Machine-learning estimates, not calculations

## Cu3Au (111)–BaO-terminated BaSnO3 (001) interface
estimated r2SCAN+rVV10 results
remark: this method failed a lab check: a work of adhesion's change between two substrates
work of separation: 0.87 J/m²

## AgMg (110)–Ru-terminated RuSi (111) interface
estimated r2SCAN+rVV10 results
remark: this method has passed no lab check, and failed one on pairs that react
work of separation: 2.66 J/m²

## Be (0001)–Ni2B (112) interface
estimated r2SCAN+rVV10 results
remark: this method has passed no lab check, and failed one on pairs that react
work of separation: 3.92 J/m²

## Al (111)–LiF (110) interface
estimated r2SCAN+rVV10 results
remark: this method failed a lab check: a work of adhesion's change between two substrates
work of separation: 0.48 J/m²

## P42/nmc ZrO2(101) on P63mc AlN(0001)A
estimated r2SCAN+rVV10 results
work of separation: 2.86 J/m²

## CsAgO (110)/Rb2ZnCl4 (001) stack
estimated r2SCAN+rVV10 results
work of separation: 0.29 J/m²

## Ti5Al2C3 (0001)/RbAu (110) stack
estimated r2SCAN+rVV10 results
remark: this method failed a lab check: work of separation
work of separation: 1.67 J/m²

## Ni3S2 (10-11)/TiGa3 (112) stack
estimated r2SCAN+rVV10 results
work of separation: 1.74 J/m²

## MgTa2O6 (100)/CaSe (100) stack
estimated r2SCAN+rVV10 results
work of separation: 0.5 J/m²

## Bi2Te2S (0001)/BaMg2Sb2 (0001) stack
estimated r2SCAN+rVV10 results
work of separation: 0.38 J/m²

## Cr (100)/NbP (001) stack
estimated r2SCAN+rVV10 results
work of separation: 3.56 J/m²

## WSi2 (110)/Gd3BiO3 (100) stack
estimated r2SCAN+rVV10 results
remark: this method failed a lab check: work of separation
work of separation: 2 J/m²

## PdCoO2 (01-12)/MnBi (10-10) stack
estimated r2SCAN+rVV10 results
work of separation: 1.77 J/m²

## P-3m1 Ti2O(0001) on R3c LiNbO3(11-20)
estimated r2SCAN+rVV10 results
remark: this method failed a lab check: work of separation
work of separation: 3.86 J/m²

## TaSe3 (001)/Co2FeAl (110) stack
estimated r2SCAN+rVV10 results
work of separation: 1.75 J/m²

## RbHoSe2 (0001)/YSF (0001) stack
estimated r2SCAN+rVV10 results
work of separation: 0.82 J/m²

## A15 W (110)/Mo2C (010) stack
estimated r2SCAN+rVV10 results
work of separation: 5.52 J/m²

## I4/mcm CoSn2(110) on I-42d CuInTe2(110)
estimated r2SCAN+rVV10 results
remark: this method failed a lab check: work of separation
work of separation: 0.76 J/m²

## Cu2SnTe3 (101)/hexagonal ZnS (0001)A stack
estimated r2SCAN+rVV10 results
remark: this method failed a lab check: work of separation
work of separation: 0.64 J/m²

## YVO4 (100)/ZnO (10-10) stack
estimated r2SCAN+rVV10 results
work of separation: 0.73 J/m²

## Ga2Se3 (010)/ScPtSb (110) stack
estimated r2SCAN+rVV10 results
work of separation: 1.15 J/m²

## Ta (110)–Sn-terminated CaSnO3 (010) interface
estimated r2SCAN+rVV10 results
remark: this method failed a lab check: a work of adhesion's change between two substrates
work of separation: 3.97 J/m²

## Pd (001)–Si2N2O (110) interface
estimated r2SCAN+rVV10 results
remark: this method failed its lab check
work of separation: 1.99 J/m²

## P63/mmc Ru(10-10) on Pm-3m LaMg(100)
estimated r2SCAN+rVV10 results
work of separation: 3.68 J/m²

## α-W (110)/V5Si3 (100) stack
estimated r2SCAN+rVV10 results
work of separation: 5.05 J/m²

## Co2AlSi2 (0001)/Bi12SiO20 (110) stack
estimated r2SCAN+rVV10 results
remark: this method failed a lab check: work of separation
work of separation: 0.99 J/m²

## Pnma Ir2Si(010) on P3121 Te(10-10)
estimated r2SCAN+rVV10 results
remark: this method failed a lab check: work of separation
work of separation: 1.95 J/m²

## MgAg (100)/In (110) stack
estimated r2SCAN+rVV10 results
work of separation: 1.83 J/m²

## Pm-3m NiAl(110) on F-43m GaSb(110)
estimated r2SCAN+rVV10 results
remark: this method failed a lab check: work of separation
work of separation: 1.4 J/m²

## SrPd2 (111)/CdAs2 (100) stack
estimated r2SCAN+rVV10 results
remark: this method failed a lab check: work of separation
work of separation: 1.86 J/m²

## ThSe (100)/BiCuS2 (001) stack
estimated r2SCAN+rVV10 results
remark: this method failed a lab check: work of separation
work of separation: 2.01 J/m²

## Pa (110)/Ti5Si4 (001) stack
estimated r2SCAN+rVV10 results
work of separation: 3.49 J/m²